Learned estimates of DFT results

At the ML-DFT (r2SCAN) level, Ba₄GaP₂N₇ (space group Cmcm) shows a bulk modulus (K) of 91 GPa. According to ML-DFT (r2SCAN), YTi₈Zn₄ (space group P-3) has a bulk modulus (K) of 100 GPa. According to ML-r²SCAN+rVV10, PdIn₂SiSe₆ (space group P-3m1) has a bulk modulus (K) of 29 GPa. At the ML-DFT (r2SCAN) level, La₃S₂ (space group R-3m) shows a bulk modulus (K) of 56 GPa. At the ML-DFT (r2SCAN) level, Ca₅Zn₄In (space group Pmma) shows a bulk modulus (K) of 36 GPa. According to ML-DFT (r2SCAN), FeSeO₃ (space group P2₁/c) has a bulk modulus (K) of 51 GPa. At the ML-DFT (r2SCAN) level, Pr₂Rh₄CuSb₃ (space group P-4m2) shows a bulk modulus (K) of 131 GPa. At the ML-DFT (r2SCAN) level, Ag₃(HF)₂(HSeO₄)(SeO₄) (space group C2) shows a bulk modulus (K) of 32 GPa. According to ML-DFT (r2SCAN), Hf₄In₂BN (space group P-3m1) has a bulk modulus (K) of 131 GPa. At the ML-DFT (r2SCAN) level, Ba₆YbHf₂Co₃N₁₁ (space group Pm) shows a bulk modulus (K) of 83 GPa. At the ML-DFT (r2SCAN) level, BaGeIrGa₂ (space group P4/mmm) shows a bulk modulus (K) of 80 GPa. According to ML-DFT (r2SCAN), SrIn₅Ag₃IrPt (space group R3m) has a bulk modulus (K) of 72 GPa. At the ML-DFT (r2SCAN) level, Be4TeO7 (space group F-43m) shows a bulk modulus (K) of 202 GPa. According to ML-DFT (r2SCAN), PdTi₆S₁₂ (space group C2/m) has a bulk modulus (K) of 52 GPa. At the ML-DFT (r2SCAN) level, As₁₁Ir₂ (space group I-43m) shows a bulk modulus (K) of 103 GPa. According to ML-DFT (r2SCAN), Na₃TlO₂ (space group P4₂/mnm) has a bulk modulus (K) of 39 GPa. According to ML-DFT (r2SCAN), FeOs2Si2 (space group I4/mmm) has a bulk modulus (K) of 264 GPa. According to ML-DFT (r2SCAN), KCa₃Ni₃Ru₆P₉ (space group Fmmm) has a bulk modulus (K) of 75 GPa. At the ML-DFT (r2SCAN) level, Ta2Ti2AgRhAu12 (space group P-4m2) shows a bulk modulus (K) of 165 GPa. According to ML-DFT (r2SCAN), Sr2Al3ZnB2Ru (space group Cmmm) has a bulk modulus (K) of 72 GPa. At the ML-DFT (r2SCAN) level, Sc₆GeAs₂Se₃ (space group C2/m) shows a bulk modulus (K) of 87 GPa. According to ML-r²SCAN+rVV10, B₂Cr₃Se₆ (space group R32) has a bulk modulus (K) of 60 GPa. According to ML-r²SCAN+rVV10, Nd₄GeBi₄Te₉ (space group R3) has a bulk modulus (K) of 41 GPa. According to ML-DFT (r2SCAN), Co₂ZnAl (space group Fm-3m) has a bulk modulus (K) of 147 GPa.